* NbZr2NiCu2Al3 in R3m: ML-r2SCAN bulk modulus 141 GPa
* Te₅O₁₂ in R3̄c: ML-HSE06 predicted band gap 3.54 eV
* Tl in the Pt matrix (T = 400 K): ML-r2SCAN free energy of segregation to grain boundaries -0.49 eV
* alpha-zinc orthosilicate, Ga on the Si site: an ML model of the study of a defect (r2SCAN, against HSE06's band edges, with one trapped carrier's self-interaction removed) (remark: further charges may be stable) defect's formation energy in mid-gap, under the growth that favours it 1.61 eV
* CaTiO₃(100) (orthorhombic perovskite type)/Ag(111) interface: ML-r2SCAN+rVV10 with HSE06 band edges electron barrier 0.29 eV
* SrLi₃SiClO₇ in Pna2₁: ML-r2SCAN hole mass 8.8 m_e
* amorphous Si₀.₉Mg₀.₁O₁.₉/GaAs: ML-r2SCAN with hybrid band edges (remark: a learned potential made the glass; this method failed a lab check) electron barrier 3.68 eV
* Ba₀.₅Sr₀.₅Sn₀.₂₅Ge₀.₇₅O₃–LaIn₀.₂₅Al₀.₇₅O₃ heterointerface, (001) orientation, at the in-plane lattice constant of LaAl₀.₇₅In₀.₂₅O₃: an ML model of a dielectric-dependent hybrid+SOC (remark: this method failed a lab check) electron barrier from the first layer into the second 3.93 eV
* Cd₂GeSe₄ in I4̄2m: ML-r2SCAN+rVV10 mean lattice thermal conductivity with one isotope of each element at 300 K by the Boltzmann equation in r2SCAN 2.81 W/(m K)
* Sr₂TiO₄(110)/CuGaS₂(103) interface: ML-r2SCAN+rVV10 with HSE06 band edges valence offset (film less substrate) -2.17 eV
* monolayer PtTe2 on Pd(110): ML-r2SCAN+rVV10 with HSE06 band edges (remark: this method failed a lab check) electron barrier 1.04 eV
* (0001)-oriented AcRhTeO₆ surface in P312: ML-r2SCAN ionization potential 3.09 eV
* amorphous La73Ta27 oxide: ML-r2SCAN (remark: a learned potential made the glass) static dielectric constant 23.9
* Ge₀.₀₆Si₀.₀₅Sb₀.₁₇Se₀.₇₂ glass: ML-HSE06 (remark: a learned potential made the glass) predicted gap without tail states 1.92 eV
* (1 1 0)-oriented C₁₂H₁₂Br₂N₈ surface in C2/c: ML-r2SCAN ionization potential 6.07 eV
* InGeTaO₆ in P4₂nm: ML-r2SCAN formation energy -2.31 eV per atom
* C₁₆H₁₃Br₂ClN₂O₃ in P2₁: ML-r2SCAN+rVV10 hole mass 9.7 m_e
* TaB₂/SiGe(110): ML-r2SCAN with HSE06 band edges (remark: this method failed a lab check) electron barrier 0.62 eV
* Nb₂V₃Al in P6₃/mmc: ML-HSE06 predicted band gap 0.00 eV
* Fe₀.₆₄Ni₀.₁₉Ta₀.₀₃B₀.₁₄ glass: ML-r2SCAN (remark: a learned potential made the glass) density 8.16 g/cm³
* fcc elemental rhodium, isolated Mn solute atom: ML-r2SCAN heat of solution from its element -0.84 eV
* Co2Zn9Ga in P-4m2: ML-r2SCAN shear modulus 50 GPa
* Cu₄W₅O₁₇ in P1̄: ML-r2SCAN electronic permittivity 6.86
* KV₂O₅ in P2₁/m: ML-r2SCAN (remark: without LO-TO splitting) highest zone-center phonon frequency 1017 cm⁻¹